Machine-learning estimates, not calculations

compound; functional; remark; result
monoclinic strontium pyroborate (001)/hexagonal lithium peroxide (11-20) junction; ML-estimated r2SCAN+rVV10; -; work of interfacial separation 1.5 J/m²
MoSi2-type OsAl2 (001)/cubic SiGe (110) junction; ML-estimated r2SCAN+rVV10; -; work of interfacial separation 2.26 J/m²
D019 trititanium aluminide (0001)/monoclinic tantalum pentoxide (100) junction; ML-estimated r2SCAN+rVV10; this method failed a lab check: work of separation; work of interfacial separation 2.93 J/m²
antimony (0001) on top of magnesium silicon nitride (100) (β-NaFeO2 structure); ML-estimated r2SCAN+rVV10; this method failed its lab check; work of separation (WoS) 0.77 J/m²
ζ-Fe2N-type ditungsten carbide (101)/cubic SrMg (110) junction; ML-estimated r2SCAN+rVV10; -; work of interfacial separation 2.58 J/m²
cubic FeNi3 (110)/orthorhombic Zr3AlN (021) junction; ML-estimated r2SCAN+rVV10; -; work of interfacial separation 4.38 J/m²
tetragonal tin (101)/tetragonal Hf3Si2 (100) junction; ML-estimated r2SCAN+rVV10; -; work of interfacial separation 2.62 J/m²
trigonal tantalum hemicarbide (01-11)/monoclinic lead sesquioxide (100) junction; ML-estimated r2SCAN+rVV10; this method failed a lab check: work of separation; work of interfacial separation 3.49 J/m²